Learned estimates of DFT results for known or invented materials

When Po3H4AuO8 [P2_1/m] is calculated with ML-r²SCAN+U+rVV10, the mean atomic volume is 12.9 Å³/atom.
We ran ML-r²SCAN+rVV10 with HSE06 band edges on γ-Mg2GeO4(111) on top of tetragonal BaO2(001) and found that its conduction band offset ΔEc (positive if lower in BaO2) is 0.14 eV.
We ran ML-r²SCAN on AlSn2Pd [I-42d] and found that its lowest plasmon excitation energy is 13.9 eV.
When Cu15Se8 [Pmn2_1] is calculated with ML-r²SCAN, the density ρ is 6.98 g cm⁻³.